formula & symmetry & case & method & remark & valence band maximum below the vacuum level [eV] \\
\hline
GaTaO4(1 0 0) slab & Pbcn & - & ML-r²SCAN+rVV10 & - & 7.76 \\
CsRbSe3(1 1 0) slab & Cmc21 & - & ML-r²SCAN+rVV10 & - & 3.88 \\
ordered Cs0.5Rb0.5In3O2N2(0 1 0) slab & C222 & - & ML-r²SCAN+rVV10 & - & 2.16 \\
Li2AgO3(0 1 0) slab & Pnma & - & ML-r2SCAN meta-GGA & - & 5.45 \\
SiC(0 0 1) slab & Pbca & - & ML-r2SCAN meta-GGA & - & 5.72 \\
Al2SnO5(0 0 1) slab & P-1 & - & ML-r²SCAN+rVV10 & - & 6.88 \\
HgI2(0001) slab & P63/mmc & - & ML-r²SCAN+D4 & - & 6.28 \\
C30H34P2S2(1 -1 0) slab & P1 & - & ML-r²SCAN+rVV10 & - & 4.92 \\
BaBiO2Cl(0 0 1) slab & P21/m & - & ML-r²SCAN+rVV10 & - & 5.58 \\
ErBi2O4Cl & P4/mmm & (001) surface & ML-r²SCAN+rVV10 & 4f levels left out & 7.02 \\
HgReO4(CO3) & Pca21 & (0 1 0)-oriented surface & ML-r²SCAN+rVV10 & - & 8.01 \\
AgC4N3(0 1 0) slab & Ima2 & - & ML-r²SCAN+rVV10 & - & 6.26 \\
Ba3Sm2O6(10-14) slab & R-3c & - & ML-r2SCAN meta-GGA & 4f levels left out & 3.58 \\
Ba2Cd4Si3Sb7(0 0 1) slab & P-1 & - & ML-r²SCAN+rVV10 & - & 4.38 \\
NdAgO2 & R-3m & (01-12) surface & ML-r2SCAN meta-GGA & 4f levels left out & 4.99 \\
NiHfO3(0001) slab & R-3 & - & ML-r²SCAN+U & - & 5.85 \\
BaAu3GaS4(0 1 0) slab & Pbca & - & ML-r²SCAN+rVV10 & - & 5.18 \\
Al2SiO5 & P-1 & (011) surface & ML-r²SCAN+rVV10 & - & 7.65 \\
Ta2Cr2O11 & P21/m & (101) surface & ML-r²SCAN+U & - & 8.64 \\
Ca3TeS2(0 0 1) slab & Immm & - & ML-r²SCAN+rVV10 & - & 4.74 \\
Ba3Sc4O9(0001) slab & R-3 & - & ML-r²SCAN+rVV10 & - & 2.45 \\
NaS3 & P21/c & (011) surface & ML-r2SCAN meta-GGA & - & 4.98 \\
ordered Cd0.5Mg0.5Se(1 1 0) slab & I-42d & - & ML-r2SCAN meta-GGA & - & 6.33 \\
Y2O2S(01-11) slab & P-3m1 & - & ML-r2SCAN meta-GGA & - & 5.43 \\
ordered Rb0.25Na0.75CaBr3(3 1 0) slab & Im-3 & - & ML-r²SCAN+rVV10 & - & 6.53 \\
NdZnSbO(1 0 2) slab & P4/nmm & - & ML-r2SCAN meta-GGA & 4f levels left out & 3.58 \\
Ge3Br4(1 0 0) slab & P212121 & - & ML-r²SCAN+rVV10 & - & 5.86 \\
KInZn14S16(1 1 2) slab & P-4m2 & - & ML-r2SCAN meta-GGA & - & 5.90 \\
Sr2Cd3SeS4(0 1 0) slab & Cm & - & ML-r²SCAN+rVV10 & - & 5.40 \\
RbTl3Se4(1 2 1) slab & P2/c & - & ML-r²SCAN+rVV10 & - & 4.68 \\
TlBe3AlO5 & R3m & (11-20) surface & ML-r2SCAN meta-GGA & - & 5.79 \\
ZnBaO2(1 0 0) slab & P21/c & - & ML-r2SCAN meta-GGA & - & 3.98 \\